{"formula": "a-HfO2 with an Al3Mg metal gate, with 7 interfacial O atoms per nm²", "xc": "ML-r²SCAN", "remark": "a learned potential made the glass", "unrelaxed interfacial separation energy per unit area [J m-2]": 3.51}